Surrogate-model predictions

* monoclinic HfO2 (space group P21/c), C_O substitutional defect with one Fe atom in place of a host Hf atom as its nearest neighbour: estimated HSE06 binding energy of the complex formed via C_O(+6) + Fe_Hf(-1) → C_O–Fe_Hf(+5) 2.2 eV
* wurtzite GaN, single Te atom replacing N immediately neighbouring Sc at a site normally held by Ga: surrogate HSE06 fixed-charge binding energy for Sc_Ga(0) + Te_N(+2) → Sc_Ga–Te_N(+2) 0.23 eV
* diamond cubic Si, C at an interstitial site next to substitutional vanadium: surrogate HSE06 complex binding energy (positive if bound) for neutral defects 1.31 eV